ML-r2SCAN predicts that Ba₄IrO₆ (R3̄c, no. 167) has a mean linear thermal expansion at 300 K of 12.5 ppm/K.